# Neural-network predictions for possibly hypothetical materials

compound	space group	system	theory	median MFP of heat-carrying phonons [nm]
Ce₃NdAs₁₅P₅	P2₁/m	at 300 K	ML-r2SCAN	37
CaAl<sub>2</sub>Sb<sub>2</sub>Te<sub>7</sub>	R32	temperature: 300 K	ML-r2SCAN	21.1